Machine-learning estimates, not calculations

- Fe3Al2Si4(010) (Cmcm)/nickel(110) (Fm-3m): estimated r²SCAN+rVV10 ideal work of separation 4.82 J m-2
- palladium(111) (Fm-3m)/boron suboxide (0001) (R-3m): estimated r²SCAN+rVV10 (remark: this method failed a lab check: work of separation) ideal work of separation 4.32 J m-2
- I4/mmm Ba2ZnN2(110) on Ibam Ba2ZnSb2(110): estimated r²SCAN+rVV10 ideal work of separation 0.55 J m-2
- terbium(10-11) (P63/mmc)/BaMg2Bi2(0001) (P-3m1): estimated r²SCAN+rVV10 (remark: this method failed a lab check: work of separation) ideal work of separation 1.56 J m-2